A fitted model's guesses for possibly hypothetical materials

La2 O1 Se2 in P2₁/c was studied in ML-r²SCAN (remark: without LO-TO splitting), where its highest optical phonon frequency at Γ equals 400 cm⁻¹.
Within ML-r²SCAN+rVV10, MgZn2SbAs2F15 in P-3m1 (remark: without LO-TO splitting) is found to have a highest optical phonon frequency at Γ of 621 cm⁻¹.
Within ML-r²SCAN, Ca2Cd(CO3)3 in P31c (remark: without LO-TO splitting) is found to have a highest optical phonon frequency at Γ of 1506 cm⁻¹.
RaSnO3 in Pm-3m was studied in ML-r²SCAN (remark: without LO-TO splitting), where its highest optical phonon frequency at Γ equals 568 cm⁻¹.
Within ML-B3LYP, ordered Mg₀.₂₅Zn₀.₇₅O in Cm (remark: without LO-TO splitting) is found to have a highest optical phonon frequency at Γ of 567 cm⁻¹.
F1 Mg1 O1 in P2₁/m was studied in ML-r²SCAN+U+rVV10 (remark: without LO-TO splitting), where its highest optical phonon frequency at Γ equals 876 cm⁻¹.
Ba1 F2 Mo1 O5 Te1 in P2₁/c was studied in ML-r²SCAN (remark: without LO-TO splitting), where its highest optical phonon frequency at Γ equals 923 cm⁻¹.
Within ML-PBEsol+U, Ag2 Mn1 S4 Sr1 in I-42m (remark: without LO-TO splitting) is found to have a highest optical phonon frequency at Γ of 347 cm⁻¹.